ReBi5SO13 (space group P1) by ML-r²SCAN+U -> ΔEf -1.50 eV/atom
Li16K8Al8Se31S (space group P1) by ML-HSEsol -> ΔEf -1.12 eV/atom
CdGa₄As₄Te (space group No. 82) by ML-r²SCAN+rVV10 -> ΔEf -0.38 eV/atom
SrIr₂Si (space group No. 194) by ML-r²SCAN+rVV10 -> ΔEf -0.62 eV/atom